Machine-learning estimates, not calculations

Q: What does estimated HSE06 give for the K interstitial next to one Cu atom in an interstitial position in diamond cubic Si [Fd-3m] (remark: shallow levels aren't counted)?
A: The transition level above valence band (+1/0) is 1 eV.